We used a machine-learned model to estimate what the named method would give for every value below; these are not calculations or measurements. Some random noise has been added.

The interfacial segregation energy (energy at the preferred interface site, taking the semiconductor interior as zero) for an interface between Hf3Ge2 and Si(001) containing the Ge-on-Si substitution (remark: an idealized interface), according to ML-predicted r2SCAN, is about 0.1 eV.
Within the ML-predicted r2SCAN approximation, the segregation energy (dopant energy at the best interface site minus that inside the semiconductor) for the W interstitial at an interface site in the Lu/Si(111) stack (remark: an idealized interface) takes the value -2.59 eV.
This section concerns an interstitial Li atom at the interface that Ge(001) forms with amorphous Lu2O3 (remark: an idealized interface; a learned potential made the glass), whose segregation energy (dopant energy at the best interface site minus that inside the semiconductor) in ML-predicted r2SCAN is -2.15 eV.
As for an extra Sc atom between lattice sites at the Si(110) face beneath a layer of Ta3Sn (remark: an idealized interface), the segregation energy (negative when the best interface site is more stable than a site inside the semiconductor) with ML-predicted r2SCAN comes out at -2.3 eV.
The entry for an interface between PtGe2 and Ge(001) containing N occupying one Ge site (remark: an idealized interface) records the ML-predicted r2SCAN segregation energy (negative when the best interface site is more stable than a site inside the semiconductor) as about -1.29 eV.
According to ML-predicted r2SCAN, the interfacial segregation energy (energy at the preferred interface site, taking the semiconductor interior as zero) for the amorphous Ta0.9Nb0.1O2.5/Si(001) heterointerface hosting interstitial Ti (remark: an idealized interface; a learned potential made the glass) equals -1.32 eV.
